Machine-learning estimates, not calculations

{"compound": "monoclinic Ga2O3", "system": "oxygen self-interstitial next to oxygen-site selenium", "method": "ML-predicted HSE06 hybrid DFT", "remark": "shallow levels aren't counted", "(0/2+) thermodynamic transition level above the valence band edge [eV]": 1.95}
{"compound": "wurtzite AlN", "space_group": "P63mc, No. 186", "system": "aluminum vacancy next to aluminum-site phosphorus", "method": "ML-predicted HSE06 hybrid DFT", "remark": "shallow levels aren't counted", "(0/+) thermodynamic transition level above the valence band edge [eV]": 1.68}
{"compound": "m-HfO2", "system": "interstitial nitrogen atom next to an interstitial copper atom", "method": "estimated HSE06 hybrid DFT", "remark": "shallow levels aren't counted", "(4-/2-) thermodynamic transition level above the valence band edge [eV]": 5.5}
{"compound": "fcc Cu", "system": "vacancy-assisted diffusion of substitutional zinc on copper sites", "method": "ML-estimated r2SCAN meta-GGA", "migration barrier [eV]": 0.82}
{"compound": "diamond cubic Si", "system": "interstitial vanadium atom next to an antimony substitutional", "method": "surrogate HSE06 hybrid DFT", "pair binding energy (neutral defects, > 0 is attractive) [eV]": 0.34}
{"compound": "cubic GaAs", "system": "gallium-site tungsten next to gallium-site antimony", "method": "ML-predicted HSE06 hybrid DFT", "pair binding energy (neutral defects, > 0 is attractive) [eV]": 0.71}
{"compound": "α-Al2O3", "system": "oxygen-site selenium next to aluminum-site lanthanum", "method": "ML-HSE06 hybrid DFT", "remark": "shallow levels aren't counted", "(2+/3+) thermodynamic transition level above the valence band edge [eV]": 0.74}
{"compound": "ordered zinc-blende SiGe", "system": "vanadium hopping between interstitial positions, +2 charge state", "method": "ML-predicted r2SCAN meta-GGA", "migration barrier [eV]": 1.47}